Machine-learning estimates for known or invented materials

Ta2C(0001)–Cr(110) interface
functional: ML-r²SCAN+rVV10
remark: this method failed a lab check
work of interfacial separation per unit area: 5.1 J/m²

Fe(110) on In2O3(01−12) (corundum structure)
functional: ML-r²SCAN+rVV10
remark: this method failed a lab check
work of interfacial separation per unit area: 2.5 J/m²

RuAl(110) on Si-ended RuSi(111) (caesium chloride structure)
functional: ML-r²SCAN+rVV10
remark: this method failed a lab check
work of interfacial separation per unit area: 3.7 J/m²

ZrO2-terminated BaZrO3(001)–Tl(0001) interface
functional: ML-r²SCAN+rVV10
remark: this method failed a lab check
work of interfacial separation per unit area: 0.6 J/m²

GaN(10−10)–CoAl(110) interface
functional: ML-r²SCAN+rVV10
remark: this method failed a lab check
work of interfacial separation per unit area: 2.2 J/m²

V-terminated VB2(0001)–Hf(0001) interface
functional: ML-r²SCAN+rVV10
remark: this method failed a lab check
work of interfacial separation per unit area: 4.8 J/m²

Mo-terminated Mo3Si(001)–Pb(111) interface
functional: ML-r²SCAN+rVV10
remark: this method failed a lab check
work of interfacial separation per unit area: 2.0 J/m²

W(110) on B2O3(01−11) (trigonal boria structure)
functional: ML-r²SCAN+rVV10
remark: this method failed a lab check
work of interfacial separation per unit area: 0.7 J/m²

Au(001) on Nb2C(0001) (anti-CdI2 structure)
functional: ML-r²SCAN+rVV10
remark: this method failed a lab check
work of interfacial separation per unit area: 4.2 J/m²

ε-TaN-structured TaN(11−20)–Y(0001) interface
functional: ML-r²SCAN+rVV10
remark: this method failed a lab check
work of interfacial separation per unit area: 3.3 J/m²

Nb(110) on TiSi-ended Ti5Si3(10−11) (Mn5Si3 structure)
functional: ML-r²SCAN+rVV10
remark: this method failed a lab check
work of interfacial separation per unit area: 3.9 J/m²

NbC(001)–Ir(111) interface
functional: ML-r²SCAN+rVV10
remark: this method failed a lab check
work of interfacial separation per unit area: 3.5 J/m²

C-terminated WC(0001)–Ti(0001) interface
functional: ML-r²SCAN+rVV10
remark: this method failed a lab check
work of interfacial separation per unit area: 6.6 J/m²

Si2N2O(010)–Pb(111) interface
functional: ML-r²SCAN+rVV10
remark: this method failed a lab check
work of interfacial separation per unit area: 0.9 J/m²

Sn-terminated Zr2SnC(0001)–CuZn(110) interface
functional: ML-r²SCAN+rVV10
remark: this method failed a lab check
work of interfacial separation per unit area: 2.2 J/m²

CuPd(110) on C(110) (diamond structure)
functional: ML-r²SCAN+rVV10
remark: this method failed a lab check
work of interfacial separation per unit area: 3.8 J/m²

PtSi(111)–Ni(111) interface
functional: ML-r²SCAN+rVV10
remark: this method failed a lab check
work of interfacial separation per unit area: 3.5 J/m²

MgF2(110)–Pd(001) interface
functional: ML-r²SCAN+rVV10
remark: this method failed a lab check
work of interfacial separation per unit area: 0.6 J/m²

Cd(0001) on WB(112) (α-MoB structure)
functional: ML-r²SCAN+rVV10
remark: this method failed a lab check
work of interfacial separation per unit area: 1.7 J/m²

TiAl(101) on BaO(001) (rock salt structure)
functional: ML-r²SCAN+rVV10
remark: this method failed a lab check
work of interfacial separation per unit area: 1.2 J/m²

W(110) on Mg-ended KMgF3(001) (cubic perovskite structure)
functional: ML-r²SCAN+rVV10
remark: this method failed a lab check
work of interfacial separation per unit area: 0.6 J/m²

TiB(210)–W(110) interface
functional: ML-r²SCAN+rVV10
remark: this method failed a lab check
work of interfacial separation per unit area: 5.1 J/m²

Sr-terminated SrVO3(001)–Zr(0001) interface
functional: ML-r²SCAN+rVV10
remark: this method failed a lab check
work of interfacial separation per unit area: 2.0 J/m²

Ni2Si(100)–In(101) interface
functional: ML-r²SCAN+rVV10
remark: this method failed a lab check
work of interfacial separation per unit area: 2.2 J/m²

Mg-terminated KMgF3(001)–Zn(0001) interface
functional: ML-r²SCAN+rVV10
remark: this method failed a lab check
work of interfacial separation per unit area: 0.4 J/m²

SrF2(110)–Cu(001) interface
functional: ML-r²SCAN+rVV10
remark: this method failed a lab check
work of interfacial separation per unit area: 0.5 J/m²

LaB6(111)–Be(0001) interface
functional: ML-r²SCAN+rVV10
remark: this method failed a lab check
work of interfacial separation per unit area: 2.0 J/m²

TiN(001) on IrO2(110) (rutile structure)
functional: ML-r²SCAN+rVV10
remark: this method failed a lab check
work of interfacial separation per unit area: 3.0 J/m²

ZnAl2O4(001)–Cd(0001) interface
functional: ML-r²SCAN+rVV10
remark: this method failed a lab check
work of interfacial separation per unit area: 0.5 J/m²

HfSi2(101)–Cu(111) interface
functional: ML-r²SCAN+rVV10
remark: this method failed a lab check
work of interfacial separation per unit area: 3.0 J/m²

Ta-terminated Ta2B(001)–Ni(111) interface
functional: ML-r²SCAN+rVV10
remark: this method failed a lab check
work of interfacial separation per unit area: 5.4 J/m²

Pt2Si(100)–Ir(111) interface
functional: ML-r²SCAN+rVV10
remark: this method failed a lab check
work of interfacial separation per unit area: 3.8 J/m²